Rough figures, taken from calculations and perturbed at random

| Formula | Space group | Case | Functional | Remark | Result |
|---|---|---|---|---|---|
| silicon | - | B_Si-V_Si complex | approximate HSE06 | - | binding energy for B_Si(-1) + v_Si(+1) → B_Si–v_Si(0) 0.86 eV |
| zircon-type ZrSiO4 | - | substitutional La on the Zr sublattice next to N in place of one O atom | approximate HSE06 | La_Zr–N_O(+5) may not be converged; the host may rearrange around La_Zr–N_O(+5); N_O(+5) can rearrange into a lower defect; N_O(+5) may not be converged; the host may rearrange around N_O(+5) | pair binding energy (La_Zr(0) + N_O(+5) → La_Zr–N_O(+5)) 1.1 eV |
| wurtzite GaN | - | nearest-neighbor pair of fluorine in place of one nitrogen atom and an aluminum atom occupying a gallium site | approximate HSE06 | - | energy released by the reaction Al_Ga(0) + F_N(+2) → Al_Ga–F_N(+2) 0.17 eV |
| β-Si3N4 | - | nearest-neighbour configuration of C on the N sublattice and the Al_Si substitutional defect | approximate HSE06 | - | energy released by the reaction Al_Si(-1) + C_N(+1) → Al_Si–C_N(0) 0.3 eV |
| zinc-blende GaAs | F-43m | substitutional B on the Ga site paired with Si at a site normally held by Ga at nearest-neighbour distance | approximate HSE06 | - | E_B (neutral) 0.07 eV |
| monoclinic HfO2 | - | substitutional Ca on the Hf site immediately neighbouring Ta substituting for Hf | approximate HSE06 | the host may rearrange around Ca_Hf(0) | binding energy (positive if they attract) (between neutral defects) 3.85 eV |
| 4H-SiC | - | B on C's site next to interstitial O | approximate HSE06 | - | neutral-state association energy 2.17 eV |
| monoclinic ZrO2 | - | Si_Zr-H_i complex | approximate HSE06 | - | binding energy associated with Si_Zr(0) + H_i(-1) → Si_Zr–H_i(-1) 1.7 eV |
| germanium | - | complex of P replacing a Ge atom and a V_Ge vacancy | approximate HSE06 | - | binding energy (positive if they attract) (P_Ge(+1) + v_Ge(-4) → P_Ge–v_Ge(-3)) 1.44 eV |
| α-Al2O3 | - | one Hf atom in place of a host Al atom in the first coordination shell of an extra H atom between lattice sites | approximate HSE06 | - | pair binding energy at total charge -2 1.15 eV |
| α-quartz SiO2 | - | nearest-neighbor pair of interstitial F and a S_O substitution | approximate HSE06 | F_i can rearrange into a lower defect | fixed-charge binding energy for S_O(+1) + F_i(0) → S_O–F_i(+1) 2.74 eV |
| bulk hexagonal BN | - | nearest-neighbor pair of O replacing a N atom and substitutional O on the N sublattice | approximate HSE06 | - | fixed-charge binding energy (q = 0) 2.27 eV |
| cubic Y2O3 | Ia-3 | vacancy on the O sublattice in the first coordination shell of Hf substituting for Y | approximate HSE06 | - | binding energy for Hf_Y(0) + v_O(0) → Hf_Y–v_O(0) 0.41 eV |
| Hf0.5Zr0.5O2 in hafnia's polar orthorhombic form, with Hf and Zr in alternate (001) planes | - | N on O's site next to Sr on Hf's site | approximate HSE06 | - | binding energy for all-neutral constituents 2.79 eV |
| hexagonal GeO2 | - | complex of Y occupying one Ge site and Y substituting for Ge at nearest-neighbour separation | approximate HSE06 | Y_Ge can rearrange into a lower defect | pair binding energy for a Fermi level at mid-gap 0.68 eV |
| cassiterite (SnO2) | - | Sn vacancy next to Sb on the Sn sublattice | approximate HSE06 | Sb_Sn–v_Sn can rearrange into a lower defect; v_Sn can rearrange into a lower defect | binding energy for Sb_Sn(+1) + v_Sn(-3) → Sb_Sn–v_Sn(-2) 1.57 eV |
| zinc-blende CdTe | F-43m | complex of the Na-on-Cd substitution and interstitial H at nearest-neighbour separation | approximate HSE06 | - | binding energy of the pair in charge state 0 0.95 eV |
| zinc-blende SiGe | F-43m | boron at a silicon site paired with a tin atom occupying a germanium site, an ordered alloy | approximate HSE06 | B_Si–Sn_Ge(-1) can rearrange into a lower defect; B_Si(-1) can rearrange into a lower defect; Sn_Ge(0) can rearrange into a lower defect | stabilization energy of the pair in B_Si(-1) + Sn_Ge(0) → B_Si–Sn_Ge(-1) 0.24 eV |
| InGaZnO4 | P2/m | Zn vacancy beside a vacant O site, an ordered alloy | approximate HSE06 | the host may rearrange around v_Zn(0) | pair binding energy (v_O(+2) + v_Zn(0) → v_O–v_Zn(+2)) 0.51 eV |
| β-Ga2O3 | - | Al replacing a Ga atom paired with Hf at a Ga site | approximate HSE06 | - | binding energy for all-neutral constituents 0.77 eV |
| CaF2 | Fm-3m | vacancy of Ca next to a vacancy of F | approximate HSE06 | - | complex binding energy for total charge -1 1.08 eV |